Estimates, from a fitted model

Worth remembering: FeGe2(ON)2 has an ML-estimated band gap of 1.97 eV.
% Ge0.89Sn0.11O2: ML-estimated band gap = 4.19 eV
Hi all, just a reminder that the ML-estimated electronic permittivity of platinic bromide (PtBr4) (Pbca, orthorhombic) is 5.8.
The ML-estimated a lattice parameter of Nb0.22Ta0.78S2 (space group R3m, rhombohedral) is 0.366 nm (room temperature).
B4CBr6O has an ML-estimated elastic stiffness c_12 of 2.86 GPa.
The room-temperature ML-estimated heat of formation of Sm0.97Nd0.03P5O14 is -2.58 eV/atom.
Hint: Be2ZnSe3 has an ML-estimated heat conductivity of 26 W/(m K).
Q: What is the ML-estimated work function of Cd0.94Cu0.06S?
A: 4.35 eV.
KCaBr3 -> ML-estimated elastic stiffness constant C11: 43 GPa
Parameter used for Ag0.9Sb0.1 — ML-estimated highest zone-center phonon frequency: 142 cm⁻¹
The ML-estimated φ of Co0.54Ni0.46 is of order 5.07 eV.
Tl3Cr2I9 — ML-estimated index n: 2.6